A fitted model's guesses for materials that may not exist (not calculations)

Within ML-r²SCAN+rVV10 with HSE06 band edges, hexagonal vanadium diboride (101̄2) deposited on orthorhombic strontium hafnate (001), coincidence cell 2 (remark: this method failed a lab check) is found to have an n-type Schottky barrier of 1.8 eV.

CdAlSbS (Pmn21) was studied in ML-HSE06, where its predicted bandgap equals 1.5 eV.